Estimates, from a fitted model

For each compound: ML-estimated Poisson ratio; ML-estimated Debye temperature [K]; ML-estimated melting point [K]; ML-estimated energy of formation [eV/atom]; ML-estimated volume per atom [Å³]
CdSb2O4 | 0.32, 224, 1027, -1.44, 16.4
SnSrN2 | 0.25, 434, 1701, -0.57, 14.6
Ag2Se0.9S0.1 | 0.41, 147, 1057, -0.12, 20
Ga2BaSm2O7 | 0.27, 451, 1870, -3.11, 13.4
La0.76Ho2.24TaO7 | 0.26, 426, 2484, -3.73, 13.6
PrRu2.22Si0.78C | 0.30, 348, 1881, -0.56, 15.4
Fe2SrGd2O7 | 0.30, 440, 2010, -2.90, 12.5
VPdMg | 0.33, 306, 1317, -0.31, 15.6
Al2CaDy2O7 | 0.24, 605, 2066, -3.68, 10.9
PtCoCr | 0.27, 382, 1709, -0.14, 13.0
Zr2Hf3C2N3 | 0.21, 529, 3261, -1.66, 12.2
MoDyS4Cl | 0.29, 221, 1214, -1.30, 24
Be2SiH2O5 | 0.23, 711, 1138, -2.53, 8.9
Fe2GeN4S4 | 0.27, 307, 817, 0.00, 19.1
LuLi2GePS7 | 0.27, 280, 1084, -1.10, 21
WGd6Se4O8 | 0.29, 296, 2000, -3.05, 17.3